These calculated values have been blurred a little, so none is exact

Q: What does approximate HSE06 give for one W atom in place of a host Hf atom and Ba substituting for Hf side by side in monoclinic HfO2 (P21/c)?
A: The defect-pair binding energy for Ba_Hf(-1) + W_Hf(+2) → Ba_Hf–W_Hf(+1) is 1.11 eV.